Values estimated by a neural network for materials that may not exist (not calculations)

With ML-r2SCAN, we obtain for the (01-12) facet of rhombohedral CuPd3Ca2 (#166) a surface formation energy of 1.15 J/m².
Calculations on the (100) facet of orthorhombic MgBaS2 (#26) with ML-r2SCAN yield a surface formation energy of 0.60 J/m².
Calculations on the (010) facet of orthorhombic Nb2SrO4 (#57) with ML-r2SCAN yield a surface formation energy of 1.17 J/m².
With ML-r2SCAN, we obtain for the (110) facet of orthorhombic AlMnTh (#74) a surface formation energy of 1.42 J/m².
With ML-r2SCAN+rVV10, we obtain for the (10-11) facet of rhombohedral K2Na4Te3 (#166) a surface formation energy of 0.33 J/m².
With ML-r2SCAN, we obtain for the (111) surface of BaSe2 (Fd-3m) a surface formation energy of 0.29 J/m².
Calculations on the (101) facet of orthorhombic In12Mn5 (#38) with ML-r2SCAN yield a surface formation energy of 0.69 J/m².
Calculations on the (010) surface of PbLa2Se4 (Cmm2) with ML-r2SCAN yield a surface formation energy of 0.43 J/m².
Calculations on the (100) facet of tetragonal Al5RhSc (#123) with ML-r2SCAN yield a surface formation energy of 1.63 J/m².
With ML-r2SCAN+rVV10, we obtain for the (0001) facet of hexagonal TlKO2 (#194) a surface formation energy of 0.80 J/m².
With ML-r2SCAN, we obtain for the (010) facet of monoclinic CdRu3W3 (#8) a surface formation energy of 2.35 J/m².
With ML-r2SCAN, we obtain for the (101) facet of tetragonal Y2SeO6 (#136) a surface formation energy of 0.88 J/m².